Rough figures, taken from calculations and perturbed at random.

For the Se dopant occupying Si site 14 in the amorphous Ti0.50Si0.50 contact film on Si (wide sample 5, neighboring atoms: 5 Ti and 3 Si), we find the approximate r2SCAN (VASP, relaxed) electron SBH shift to be -0.05 eV.
What does approximate r2SCAN (VASP, relaxed) give for the electron SBH shift of Ga_Si at the a-Ti0.50Si0.50/Si contact (plane 5, site 3, 4 Si neighbours, wide sample 3)? 0.40 eV.
In the approximate HSE06 (Ansatz, unrelaxed) description of the Se dopant occupying Si site 6 in the amorphous Ti0.50Si0.50 contact film on Si (wide sample 3, neighboring atoms: 7 Ti and 2 Si), the electron SBH shift is about -0.1 eV.
With the approximate HSE06 + SOC functional, the electron SBH shift for a-Ti0.33(Si,Ge)0.67/Si0.5Ge0.5 (contact sample 3, dopant: P on Ge, plane 3, site 3, NN: 3 Ge, 1 Si) works out to about -0.83 eV.
This section concerns substitutional P on Si site 1 of plane 2, with 4 Si nearest neighbors, in sample 2 of an amorphous Co0.50Si0.50 contact to Si, whose electron SBH shift in approximate HSE06 (VASP, unrelaxed, k points: 2, spin: True) is about -0.38 eV.
The approximate HSE06 + SOC number for the electron SBH shift of interstitial Sb in the amorphous film of an a-Ti0.50Si0.50/Si contact (site 1, 4 Ti and 5 Si neighbors, sample 23) is about -0.13 eV.
Result for the In-for-Si substitution in layer 2 of a-Hf0.50Si0.50/Si interface sample 4 (site 4, NN: 1 Hf + 4 Si), approximate HSE06 + SOC level, electron SBH shift: about 0.2 eV.
The short answer is that the approximate HSE06 (Ansatz, unrelaxed, spin orbit: False) electron SBH shift for interstitial Sn in the amorphous film of an a-Ti0.50Si0.50/Si contact (site 1, 4 Ti and 5 Si neighbors, sample 23) is -0.02 eV.
For substitutional P on Si site 1 (2 Ti and 4 Si neighbors) in the film of the amorphous Ti0.50Si0.50/Si contact (sample 6), approximate r2SCAN (Ansatz, on VASP's structure) gives the electron SBH shift as about -0.07 eV.
Density functional theory with approximate r2SCAN (VASP, relaxed, force limit: 0.01, spin orbit: False) puts the electron SBH shift for Sb for Si in plane 1 (site 3, with 4 Ti and 3 Si as neighbours) at a contact of amorphous Ti0.62Si0.38 on Si, sample 2 at about -0.2 eV.
The approximate HSE06 + SOC electron SBH shift for the In-for-Si substitution in layer 1 of a-Ti0.50Si0.50/Si interface sample 11 (site 1, NN: 3 Ti + 3 Si) is about 0.15 eV.
The approximate r2SCAN (VASP, relaxed) functional places the electron SBH shift for substitutional Sb on Si site 3 of plane 3, with 4 Si nearest neighbors, in sample 2 of an amorphous Co0.50Si0.50 contact to Si at about -0.7 eV.
For the electron SBH shift of the Al impurity occupying Si site 2 in atomic plane 1 of an amorphous Ti0.33(Si,Ge)0.67 contact to Si0.5Ge0.5 (sample 2, neighbouring atoms: 1 Ti, 2 Ge and 2 Si), approximate HSE06 + SOC yields about -0.02 eV.
In approximate HSE06 (VASP, unrelaxed, k points: 2), the electron SBH shift associated with As for Si in the film (site 1, with 1 Ti and 3 Si as neighbours) at a contact of amorphous Ti0.50Si0.50 on Si, sample 4 is about -0.15 eV.
The value we adopt for the approximate r2SCAN (VASP, relaxed, force limit: 0.015, k points: 3) electron SBH shift of the Se-for-Si substitution in layer 2 of a-Ti0.50Si0.50/Si interface sample 14 (site 2, NN: 2 Ti + 3 Si) is about 0.3 eV.
The predicted electron SBH shift for Ga substituting for Ge in plane 3 (site 5, 2 Ge and 2 Si neighbors) at the a-Ti0.50(Si,Ge)0.50/Si0.5Ge0.5 interface, wide sample 7, using approximate HSE06 + SOC, is about 0.17 eV.
